# ML estimates for real and hypothetical materials (not first-principles results)

When Cd1 In2 Si1 Te4 [I4̄2m] is calculated with ML-DFT (r2SCAN), the Debye temperature is 147 K. When F2 Ga1 Ni3 [Cm] is calculated with ML-DFT (r2SCAN), the Debye temperature is 334 K. We ran ML-DFT (r2SCAN) on Au1 Pd1 Pt2 [Pmmn] and found that its Debye temperature is 203 K. We ran ML-DFT (r2SCAN) on Pd4 Sb4 Sr3 [Immm] and found that its Debye temperature is 224 K. When Ir2 Ti3 V3 [Pmm2] is calculated with ML-DFT (r2SCAN), the Debye temperature is 415 K. When U3SiC [P4/mbm] is calculated with ML-DFT (r2SCAN), the Debye temperature is 278 K. We ran ML-DFT (r2SCAN) on F3 Nb8 Ru2 Zn4 [P4mm] and found that its Debye temperature is 372 K. We ran ML-DFT (r2SCAN) on C2 In1 Sc6 Se3 [P6̄] and found that its Debye temperature is 458 K.